Compound & Symmetry & Method & Remark & Predicted onset above band gap [eV] \\
\hline
CaCd$_4$F$_{10}$ (calcium cadmium fluoride) & R$\bar{3}$m & ML-r2SCAN shifted to the HSE06 gap & - & 0.684 \\
Na$_3$Cu$_2$GaO$_6$ (sodium copper gallium oxide) & C2/m & ML-r2SCAN shifted to the HSE06 gap & - & 0.214 \\
LiUO$_2$(PO$_4$) & P3m1 & ML-r2SCAN shifted to the HSE06 gap & - & 0.130 \\
RbAg2NbSe4 & P-1 & ML-r2SCAN+rVV10 shifted to the HSE06 gap & - & 0.267 \\
Na$_2$Li$_3$In$_4$Co$_6$O$_{20}$ & P1 & ML-r2SCAN+U shifted to the HSE06 gap & - & 0.095 \\
Cu$_2$ZnSiSeS$_3$ & P$\bar{1}$ & ML-r2SCAN+rVV10 shifted to the HSE06 gap & - & 0.119 \\
Pr4GdSc3O12 & C2 & ML-r2SCAN shifted to the HSE06 gap & 4f levels left out & 0.142 \\
Li2Ge2Te3 & R-3m & ML-r2SCAN shifted to the HSE06 gap & - & 0.182 \\
LaNdZr$_2$O$_7$ (lanthanum neodymium zirconium oxide) & Imma & ML-r2SCAN shifted to the HSE06 gap & 4f levels left out & 0.497 \\
TaAt3 & P63/mcm & ML-r2SCAN+rVV10 shifted to the HSE06 gap & - & 0.142 \\
Cu$_5$Fe$_2$O$_2$(PO$_4$)$_4$ & C2 & ML-r2SCAN+U shifted to the HSE06 gap & - & 0.073 \\
Zn$_3$In$_2$S$_6$ (zinc indium sulfide) & R3 & ML-r2SCAN+rVV10 shifted to the HSE06 gap & - & 0.080 \\
KTiCl2F2 & C2/c & ML-r2SCAN+U shifted to the HSE06 gap & - & 0.833 \\
Al$_2$O$_2$BrCl & Cm & ML-r2SCAN+rVV10 shifted to the HSE06 gap & - & 0.498 \\
Cs$_4$TeCl$_2$ & Cmmm & ML-r2SCAN+rVV10 shifted to the HSE06 gap & - & 0.525 \\
Ag2Al2SiS6 & C2/m & ML-r2SCAN shifted to the HSE06 gap & - & 0.518 \\
KSmHP3O10 & P-1 & ML-r2SCAN shifted to the HSE06 gap & 4f levels left out & 0.637 \\
HfTi$_7$Pt$_8$S$_{32}$ (hafnium titanium platinum sulfide) & P$\bar{3}$m1 & ML-r2SCAN+rVV10 shifted to the HSE06 gap & - & 0.178 \\
SrAlO(ScO3) & Pccn & ML-r2SCAN shifted to the HSE06 gap & - & 0.314 \\
KSn$_2$MoF$_8$ (potassium tin molybdenum fluoride) & P$\bar{1}$ & ML-r2SCAN+U shifted to the HSE06 gap & - & 0.278 \\
Ca2AlIn3Cl12O2 & P21/c & ML-r2SCAN+rVV10 shifted to the HSE06 gap & - & 0.166 \\
RbCsK2Cl4 & I222 & ML-r2SCAN+rVV10 shifted to the HSE06 gap & - & 0.062 \\
Be$_2$Cu$_2$CoAlO$_7$ & Ima2 & ML-r2SCAN+U shifted to the HSE06 gap & - & 0.121 \\
NH$_4$LuCl$_4$ & C2/c & ML-r2SCAN+rVV10 shifted to the HSE06 gap & - & 0.195 \\